Q: What does ML-DFT-r2SCAN give for hexagonal MnZn6In4Pd2 in P63/m?
A: The shear modulus is 34.4 GPa.

Q: What does ML-r2SCAN+rVV10 give for melt-quenched amorphous ZrAlYOx (Zr:Al:Y = 68:27:5) (remark: a learned potential made the glass)?
A: The Young's modulus is 142 GPa.

Task: estimate the ML-DFT-r2SCAN result for Cu with Tc in solid solution (800 K).
Answer: free energy of segregation to grain boundaries -0.29 eV

Task: estimate the ML-DFT-r2SCAN result for tetragonal Sr3Cu2Zn2As4 in I4/mmm.
Answer: bulk modulus 61 GPa

Q: What does ML-DFT-r2SCAN give for orthorhombic SrZr5N7 in Cmcm?
A: The plasma frequency is 2.30 eV.

Task: estimate the ML-r2SCAN+rVV10 result for In2Si2O7 (110) (C2/m)/TiCoSb (110) (F-43m) (remark: this method failed a lab check).
Answer: work of separation 1.99 J/m²

Q: What does ML-HSE06 with spin–orbit coupling give for In0.9375Al0.0625P/Al0.875Ga0.125As on GaAs0.5Sb0.5(001) (remark: this method failed a lab check)?
A: The hole barrier from the first layer into the second is -0.15 eV.

Q: What does ML-r2SCAN+rVV10 give for monoclinic PaTl2Si7Au2Se6 in P21?
A: The estimated band gap is 0.28 eV.

Task: estimate the ML-DFT-r2SCAN result for monoclinic CaSc3In2Ga6Rh5 in P21/m.
Answer: plasma frequency 3.33 eV

Task: estimate the ML-DFT-r2SCAN result for tetragonal CaZnGa6 in P4/mmm.
Answer: estimated band gap 0.00 eV

Task: estimate the ML-r2SCAN+U result for Ti2O3(SO4) in Cccm.
Answer: shear modulus 59 GPa

Task: estimate the ML-DFT-r2SCAN result for Cu with Bi in solid solution (750 K).
Answer: free energy of segregation to grain boundaries -1.02 eV

Task: estimate the ML-r2SCAN+rVV10 result for orthorhombic H23C26S6N3 in Pmmm.
Answer: hole mass 4.7 m_e

Q: What does ML-DD-RSH-CAM give for a Se atom occupying a P lattice site in cubic PtP2 in Pa-3 (remark: further charges may be stable)?
A: The transition level above valence band (0/-1) is 1.51 eV.

Q: What does ML-r2SCAN+rVV10 give for F-43m BeSe(110) on Fd-3m La2Zr2O7(110) (remark: this method failed a lab check)?
A: The work of separation is 0.91 J/m².

Q: What does ML-DFT-r2SCAN give for Si (100) covered by NbNi3, with Mo segregation?
A: The interface energy is 0.29 J/m².

Q: What does ML-r2SCAN+rVV10 give for BiOI monolayer in contact with Rh (111)?
A: The unrelaxed work of separation is 0.82 J/m².

Task: estimate the ML-DFT-r2SCAN result for CdS (10-10) covered by Mo3Ga.
Answer: interface energy 1.32 J/m²

Task: estimate the ML-r2SCAN+rVV10 with HSE06 band edges result for the Ag2SeO4 (111) (Fddd)/HfSiO4 (101) (I41/amd) interface.
Answer: valence offset (film less substrate) 0.62 eV

Q: What does ML-r2SCAN with HSE06 band edges give for a vacant S site in triclinic S2MoO8 in P1 (at the chemical potential limit most favorable to the defect) (remark: further charges may be stable)?
A: The formation energy with Fermi level in mid gap is 4.67 eV.

Task: estimate the ML-DFT-HSE06 result for melt-quenched amorphous Ge–As–Sb–Se (7 at.% Ge, 13 at.% As, 25 at.% Sb and 55 at.% Se) (remark: a learned potential made the glass).
Answer: estimated gap without tail states 1.97 eV

Q: What does ML-r2SCAN+rVV10 give for bilayer W2S (remark: this method failed a lab check)?
A: The work of separation is 0.491 J/m².

Task: estimate the ML-DFT-HSE06 result for orthorhombic Ni3GaSi in Pmma.
Answer: estimated band gap 0.00 eV

Q: What does ML-DFT-r2SCAN give for an orthorhombic Sr5Ag5Sb3P2(101) slab in Pnma (from the bulk band edges)?
A: The ionization energy is 3.01 eV.

Q: What does ML-r2SCAN with HSE06 band edges give for a P antisite on the Ge site in hexagonal Ge3P4 in P63/m (remark: further charges may be stable)?
A: The transition level above valence band (0/-1) is 1.10 eV.

Task: estimate the ML-r2SCAN+rVV10 result for a neutral vacant Mo site in rhombohedral Mo3P4 in R-3 (Mo-rich conditions).
Answer: defect formation energy 3.06 eV

Task: estimate the ML-DFT-r2SCAN result for melt-quenched amorphous La–Si–Sb–Te (27 at.% La, 17 at.% Si, 14 at.% Sb and 42 at.% Te) (remark: a learned potential made the glass).
Answer: static dielectric constant 23.8

Q: What does ML-DFT-r2SCAN give for Pa3FeSe6 in R3?
A: The energy of formation is -1.35 eV/atom.

Task: estimate the ML-DFT-r2SCAN result for orthorhombic La3SnGe in Fmmm.
Answer: bulk modulus 51.4 GPa

Task: estimate the ML-r2SCAN and r2SCAN+rVV10 result for tetragonal Mg4Cd3HgTe8 in P4/m.
Answer: static permittivity 9.5

Q: What does ML-DFT-HSE06 give for a monoclinic SrLaMgFeO6(010) slab in Cm (from the bulk band edges)?
A: The ionization energy is 6.96 eV.

Task: estimate the ML-r2SCAN+rVV10 result for melt-quenched amorphous Sr–In–Ga–Se (29 at.% Sr, 21 at.% In, 6 at.% Ga and 44 at.% Se) (remark: a learned potential made the glass).
Answer: formation energy -1.14 eV/atom